Approximate values from a learned model (not first-principles results):

Compound  Space group  Functional  Result
PdFe9Ir2  #123  ML-DFT-r2SCAN  formation energy -0.10 eV per atom
(0001) MoTa2Te2S4 surface  #156  ML-r2SCAN+rVV10  work function 5.44 eV